Task: estimate the ML-r2SCAN+rVV10 with HSE06 band edges result for the Ni3Sn4(100)/ZrGeO4(001) interface (remark: this method failed a lab check).
Answer: electron barrier height 1.31 eV

Task: estimate the ML-r2SCAN+rVV10 with HSE06 band edges result for the Nb3Ge(110)/YN(100) interface (remark: this method failed a lab check).
Answer: electron barrier height -0.24 eV

Task: estimate the ML-r2SCAN+rVV10 with HSE06 band edges result for the SmRh(110)/BaWO4(001) interface (remark: this method failed a lab check; 4f levels left out).
Answer: electron barrier height 1.10 eV

Q: What does ML-r2SCAN+rVV10 with HSE06 band edges give for the Cu(111)/CsF(100) interface (remark: this method failed a lab check)?
A: The electron barrier height is 3.63 eV.

Task: estimate the ML-r2SCAN+rVV10 with HSE06 band edges result for the WB2(0001)/SrSnO3(010) interface (remark: this method failed a lab check).
Answer: electron barrier height 0.32 eV

Task: estimate the ML-r2SCAN+rVV10 with HSE06 band edges result for Cmcm CaAg(010) on Ia-3 La2O3(110) (remark: this method failed a lab check).
Answer: electron barrier height 0.69 eV

Q: What does ML-r2SCAN+rVV10 with HSE06 band edges give for the Al(111)/tetragonal PbTiO3(100) interface (remark: this method failed a lab check)?
A: The electron barrier height is 0.31 eV.

Q: What does ML-r2SCAN+rVV10 with HSE06 band edges give for the ScPt3(110)/TeO2(100) interface (remark: this method failed a lab check)?
A: The electron barrier height is 1.80 eV.